Rough figures, taken from calculations and perturbed at random

[approximate hybrid DFT (HSE06)] HfO2 [Pca21], Si_Hf–Si_Hf: transition level below conduction band (+1/0) = 5.11 eV